These calculated values have been blurred a little, so none is exact.

Within approximate HSE06, the pair binding energy (neutral defects, positive means attraction) for Si on Hf's site next to Zr on Hf's site in HfO2 (Pca21) comes to about -0.4 eV.
In this work, the valence band discontinuity ΔE_v (positive if higher in In0.5Ga0.5As) for In0.5Ga0.5As/AlAs0.1875Sb0.8125 on InP(001) at the approximate HSE06 + SOC level is about -0.38 eV.
This section concerns substitutional Bi on Ge or Si sites at the Si0.75Ge0.25/Si(110) interface (1.19×10¹⁴ per cm²) (remark: the alloy is an ordered stand-in), whose energy change on moving the impurity from bulk silicon to the interface in approximate r2SCAN is -0.06 eV.
Within approximate r2SCAN+rVV10 with HSE06 band edges, the conduction band discontinuity ΔE_c (positive if higher in Ag2SiS3) for an Ag2SiS3 (001)/BAs (100) heterostructure comes to about -1.14 eV.
Approximate r2SCAN predicts the energy required to form a vacancy for Pd migration by the vacancy mechanism in Nb (Im-3m, bcc, on Nb's site, paired with a vacancy of Nb) to be about 3.39 eV.
In the case of the strontium–carbon complex (Sr_Hf–C_O) in o-hafnium dioxide (Pca2_1, no. 29), the trap level E_t − E_v (1-/2-) from approximate r2SCAN is about 2.59 eV.
Going by approximate r2SCAN (VASP, relaxed), the electron Schottky barrier shift Δφ_Bn for a-Ti0.33Si0.67/Si (contact sample 2, dopant: Ga_Si, plane 2, site 1, NN: 4 Si) should be 0.12 eV.
Property: energy to move the impurity from the Si0.75Ge0.25 interior to the silicon interior; system: Cu in an interfacial interstitial site of the Si-on-Si0.75Ge0.25(001) heterostructure (1.66×10¹⁴ per cm²) (remark: the alloy is an ordered stand-in); approximate r2SCAN value: about -0.02 eV.
Turning to the germanium–carbon complex (Ge_Al–C_O) in α-aluminium oxide, the approximate PBE0 trap level E_t − E_v (0/1-) amounts to about 4.6 eV.
The approximate r2SCAN with hybrid band edges conduction band discontinuity (In0.8Ti0.2O1.6 relative to GaN) for amorphous In0.8Ti0.2O1.6 on top of GaN (remark: a learned potential made the glass; this method failed a lab check: barrier for electrons) is -1.12 eV.
Evaluating the valence band discontinuity ΔE_v (positive if higher in HfNBr) for a GaSe/HfNBr van der Waals heterostructure (remark: this method failed a lab check: barrier for holes) with approximate r2SCAN+rVV10 with HSE06 band edges gives -0.49 eV.
Checked the approximate HSE06 pair binding energy (neutral defects, positive means attraction) for the zirconium–arsenic complex (Zr_Si–As_Si) in alpha-quartz silicon dioxide (P3_221, no. 154) and got about 0.56 eV.
System: the ruthenium (10-15) grain boundary co-doped with oxygen (interstitial site 2), carbon (loose substitutional site) and sulfur (tight substitutional site); functional: approximate r2SCAN; per-defect segregation energy: -1.34 eV.
Question: For the hafnium–fluorine complex (Hf_Y–F_O) in cubic yttrium(III) oxide (Ia-3, no. 206), what is the metastable trap depth E_c − E_t (1+/0) in approximate HSE06? Answer: 1.41 eV.
